A neutral Zr vacancy defect in Ga1 Sn1 Zr1 (I4/mmm, #139) (Zr-rich) was studied in ML-DFT (r2SCAN), where its E_form equals 2.8 eV.